Values estimated by a neural network for possibly hypothetical materials (not simulated directly):

a-Si0.65Al0.16B0.12Ba0.07O0.716N0.716 was studied in ML-r²SCAN (remark: a learned potential made the glass), where its zero-frequency dielectric constant equals 7.41.
amorphous B67Si18Y15 oxide was studied in ML-r²SCAN (remark: a learned potential made the glass), where its zero-frequency dielectric constant equals 5.79.
amorphous 81SiO2–19Ta2O5 (mol%) was studied in ML-r²SCAN (remark: a learned potential made the glass), where its zero-frequency dielectric constant equals 6.65.
Within ML-r²SCAN, amorphous La54Si46 oxynitride with 44% N (remark: a learned potential made the glass) is found to have a zero-frequency dielectric constant of 19.2.
Within ML-r²SCAN, amorphous 39.9Sc2O3–60.1SiO2 (mol%) (remark: a learned potential made the glass) is found to have a zero-frequency dielectric constant of 11.1.
amorphous 65.8SiO2–13.4P2O5–13.4B2O3–7.4Li2O (mol%) was studied in ML-r²SCAN (remark: a learned potential made the glass), where its zero-frequency dielectric constant equals 4.27.
Within ML-r²SCAN, amorphous 75.4Ga2O3-24.6ZnO (mol%) (remark: a learned potential made the glass) is found to have a zero-frequency dielectric constant of 11.4.
amorphous 44.9SiO2–20.4B2O3–15.6Al2O3–19CaO (mol%) was studied in ML-r²SCAN (remark: a learned potential made the glass), where its zero-frequency dielectric constant equals 5.73.
a-As46Sb21Te33 was studied in ML-r²SCAN (remark: a learned potential made the glass), where its zero-frequency dielectric constant equals 32.0.
Within ML-r²SCAN, amorphous Zn74Ga16Ag10 oxide (remark: a learned potential made the glass) is found to have a zero-frequency dielectric constant of 12.5.
amorphous 78.6Bi2O3-21.4ZrO2 (mol%) was studied in ML-r²SCAN (remark: a learned potential made the glass), where its zero-frequency dielectric constant equals 25.8.
Within ML-r²SCAN, amorphous Hf71Al29 oxynitride with 65% N (remark: a learned potential made the glass) is found to have a zero-frequency dielectric constant of 21.5.
Within ML-r²SCAN, amorphous 25.8Ta2O5–46.5HfO2–27.7TiO2 (mol%) (remark: a learned potential made the glass) is found to have a zero-frequency dielectric constant of 20.1.
Within ML-r²SCAN, a-Ge24S76 (remark: a learned potential made the glass) is found to have a zero-frequency dielectric constant of 5.38.
Within ML-r²SCAN, amorphous 57.1BaO–28.6HfO2–14.3Al2O3 (mol%) (remark: a learned potential made the glass) is found to have a zero-frequency dielectric constant of 13.8.
a-Ge39Si9S35Te17 was studied in ML-r²SCAN (remark: a learned potential made the glass), where its zero-frequency dielectric constant equals 17.0.
Within ML-r²SCAN, amorphous As43Se57 (remark: a learned potential made the glass) is found to have a zero-frequency dielectric constant of 11.3.
Within ML-r²SCAN, a-Al0.73La0.27O0.766N0.49 (remark: a learned potential made the glass) is found to have a zero-frequency dielectric constant of 14.8.
amorphous 32.5Ga2O3–60.9SiO2–6.6ZrO2 (mol%) was studied in ML-r²SCAN (remark: a learned potential made the glass), where its zero-frequency dielectric constant equals 7.25.
amorphous 51.1SnO2–42.6MgO–6.4Ga2O3 (mol%) was studied in ML-r²SCAN (remark: a learned potential made the glass), where its zero-frequency dielectric constant equals 13.0.
amorphous Si76Zr24 oxynitride with 37% N was studied in ML-r²SCAN (remark: a learned potential made the glass), where its zero-frequency dielectric constant equals 9.0.
Within ML-r²SCAN, a-As36Ge22Te42 (remark: a learned potential made the glass) is found to have a zero-frequency dielectric constant of 20.8.
amorphous 27.5Al2O3–32.4ZrO2–26.8HfO2–13.4La2O3 (mol%) was studied in ML-r²SCAN (remark: a learned potential made the glass), where its zero-frequency dielectric constant equals 17.5.
Within ML-r²SCAN, amorphous 60La2O3–25SiO2–6.7Al2O3–8.3HfO2 (mol%) (remark: a learned potential made the glass) is found to have a zero-frequency dielectric constant of 21.3.